{"formula": "intermetallic W2Ru3In(11-20) surface", "sg": "P-3m1", "xc": "ML-RPBE", "N adsorption energy (RPBE) [eV]": -1.20}
{"formula": "Os3Se8", "sg": "R-3", "case": "(10-11) surface", "xc": "ML-RPBE", "adsorption energy of CO calculated with the RPBE functional [eV]": -1.57}
{"formula": "palladium monogermanide (PdGe)", "sg": "Pnma", "case": "(3 0 1) facet", "xc": "ML-DFT (r2SCAN)", "r²SCAN ΔE_ads(S) [eV]": -0.72}
{"formula": "Tb6ThSe8 (terbium thorium selenide)", "sg": "Cmmm", "case": "(1 0 1) facet", "xc": "ML-DFT (r2SCAN)", "r²SCAN ΔE_ads(H) [eV]": -0.27}
{"formula": "Ni2MnSi", "sg": "Fm-3m", "case": "(110) surface", "xc": "an ML model of the study of adsorption in HSE06 (starting from r2SCAN's structures)", "HSE06 adsorption energy of O [eV]": -0.31}
{"formula": "BaSrCu2PtRh(0 1 1) surface", "sg": "Imma", "xc": "ML-RPBE", "C adsorption energy (RPBE) [eV]": 2.37}
{"formula": "Cr3NiC (chromium nickel carbide)", "sg": "Cmcm", "case": "(0 1 1) facet", "xc": "ML-DFT (r2SCAN)", "r²SCAN ΔE_ads(H) [eV]": -0.80}
{"formula": "strontium tin oxide (SrSnO3)", "sg": "Pnma", "case": "(0 1 0) facet", "xc": "ML-BEEF-vdW, on RPBE's structures", "ΔE_CH3* (BEEF-vdW) [eV]": 0.69}